ML-DFT (r2SCAN) predicts that Li4BiKO6 [C2] has a cohesive energy with SOC of 3.67 eV/atom. ML-DFT (r2SCAN) gives beta-CaB<sub>4</sub>O<sub>7</sub> a Fröhlich coupling constant α for holes of 7.7.